{"compound": "orthorhombic BeMgTe₂", "space_group": "Pna2₁", "system": "fluorine atom occupying a tellurium lattice site", "method": "an ML model of the study of a defect (r²SCAN+rVV10, against HSE06's band edges)", "remark": "further charges may be stable", "defect's formation energy in mid-gap, under the growth that favours it [eV]": 2.14}
{"compound": "Cu alloyed with H (T = 600 K)", "method": "ML-DFT (r2SCAN)", "free energy of segregation to grain boundaries [eV]": -0.21}
{"compound": "In₀.₁₂₅Al₀.₈₇₅N/Cd₀.₂₅Zn₀.₇₅O heterojunction grown on GaN(0001)", "method": "ML-HSE06 + SOC", "remark": "this method failed a lab check", "electron barrier from the first layer into the second [eV]": -1.50}
{"compound": "orthorhombic Zr₂GeSi", "space_group": "Amm2", "system": "neutral zirconium vacancy, Zr-rich", "method": "ML-DFT (r2SCAN)", "defect formation energy [eV]": 3.12}
{"compound": "Y4InTe", "space_group": "P4/nmm", "method": "ML-DFT (r2SCAN)", "resistivity at 300 K [μΩ cm]": 59}
{"compound": "C12H8N2O6U", "space_group": "Cc", "method": "ML-hybrid DFT (HSE06)", "estimated band gap [eV]": 3.87}
{"compound": "β′-NbRu(101) on orthorhombic NiFe₂O₄(100) [spinel (110)]", "method": "ML-r²SCAN+rVV10 with HSE06 band edges", "remark": "this method failed a lab check", "electron barrier [eV]": 0.98}
{"compound": "In₀.₇₅Ga₀.₂₅As/Si₀.₅₉₃₇₅Ge₀.₃₁₂₅Sn₀.₀₉₃₇₅ heterojunction grown on Si₀.₂₅Ge₀.₇₅(001)", "method": "ML-HSE06 + SOC", "remark": "this method failed a lab check", "electron barrier from the first layer into the second [eV]": 0.37}
{"compound": "monoclinic DyLa₅O₉", "space_group": "C2/c", "method": "ML-DFT (r2SCAN)", "static permittivity": 18.7}
{"compound": "Li5Ce3S8", "space_group": "R-3m", "method": "ML-hybrid DFT (HSE06)", "estimated band gap [eV]": 0.00}
{"compound": "rhombohedral BeBa₃O₄(112̄0) slab", "space_group": "R3̄c", "method": "ML-DFT (r2SCAN)", "surface energy [J/m²]": 0.61}
{"compound": "amorphous Ge₃₇As₇Te₃₄Se₂₂", "method": "ML-hybrid DFT (HSE06)", "remark": "a learned potential made the glass", "estimated gap without tail states [eV]": 1.45}